According to ML-DFT-r2SCAN, SnV$_{4}$Te$_{4}$S$_{4}$ [#216] has a lattice vibrational free energy at 1000 K of -383 meV per atom.
According to ML-DFT-r2SCAN, Li$_{4}$Mn$_{3}$B$_{2}$Se$_{8}$ [#146] has a lattice vibrational free energy at 1000 K of -349 meV per atom.
At the ML-DFT-r2SCAN level, the lithium osmium oxide Li$_{6}$OsO$_{6}$ [#148] shows a lattice vibrational free energy at 1000 K of -175 meV per atom.
At the ML-r2SCAN+rVV10 level, the sodium copper bromide Na$_{2}$CuBr$_{3}$ [#62] shows a lattice vibrational free energy at 1000 K of -498 meV per atom.
According to ML-r2SCAN+rVV10, IrBr2 [Pbca] has a lattice vibrational free energy at 1000 K of -459 meV per atom.
At the ML-r2SCAN+rVV10 level, Sr3LaTe2Br5 [I213] shows a lattice vibrational free energy at 1000 K of -535 meV per atom.
According to ML-r2SCAN+U, MnHf(CrO$_{4}$)$_{3}$ [#161] has a lattice vibrational free energy at 1000 K of -227 meV per atom.
According to ML-DFT-r2SCAN, NaCrGeS$_{3}$ [#11] has a lattice vibrational free energy at 1000 K of -345 meV per atom.
According to ML-r2SCAN+rVV10, CuScCr4S8 [F-43m] has a lattice vibrational free energy at 1000 K of -295 meV per atom.
According to ML-r2SCAN+U, CoCrB$_{2}$O$_{6}$ [#15] has a lattice vibrational free energy at 1000 K of -74 meV per atom.
At the ML-DFT-r2SCAN level, the cerium nickel rhodium selenide Ce$_{2}$NiRh$_{6}$Se$_{20}$ [#11] shows a lattice vibrational free energy at 1000 K of -401 meV per atom.
According to ML-DFT-r2SCAN, Mg$_{2}$SiO$_{4}$ [#55] has a lattice vibrational free energy at 1000 K of -117 meV per atom.
According to ML-r2SCAN+rVV10, the magnesium iodide MgI$_{2}$ [#164] has a lattice vibrational free energy at 1000 K of -503 meV per atom.
According to ML-r2SCAN+U+rVV10, CoAs$_{2}$S$_{2}$O$_{4}$Cl$_{12}$ [#2] has a lattice vibrational free energy at 1000 K of -364 meV per atom.
At the ML-DFT-r2SCAN level, the cesium gallium hydride CsGaH$_{4}$ [#62] shows a lattice vibrational free energy at 1000 K of -175 meV per atom.
At the ML-DFT-r2SCAN level, the barium lanthanum selenide BaLaSe$_{2}$ [#166] shows a lattice vibrational free energy at 1000 K of -492 meV per atom.